Machine-learning estimates for materials that may not exist.

Ta(110)–TaN-terminated TaN(10−11) (tungsten carbide structure) interface | ML-r²SCAN+rVV10 | film–substrate separation 2.00 angstrom
In1 Nb1 O5 Sr1 (#15), evaluated at temperature T = 300 K | ML-r²SCAN | median speed of heat-carrying phonons 2.54 km s⁻¹
HoPtCl7 (P21/c) | ML-r²SCAN shifted to the HSE06 gap | optical anisotropy Δn in the long-wavelength limit 0.036
Ca1 F6 Ni1 (#166) | ML-r²SCAN+U | effective hole mass parallel to the ab plane 2.94 m0
Ag4 Au6 Pd3 Pt2 (#123) | ML-r²SCAN | perceptual lightness L* 81.3
Zn2InNi3P7 (Amm2) | ML-r²SCAN | second-order elastic constant C11 185 GPa
Al1 O6 Sc1 V2 (#1) | ML-r²SCAN+U and HSE06 | birefringence δ 0.085
Co1 Hf1 Os1 Si1 (#216) | ML-r²SCAN | longitudinal sound velocity 4.95 km s⁻¹